## amorphous Hf-Ta-Zr-O (cation ratio Hf:Ta:Zr = 74:16:10)
ML-r2SCAN with HSE06's shift results
remark: a learned potential made the glass; this method failed a lab check
estimated band gap energy by the Tauc method: 5.02 eV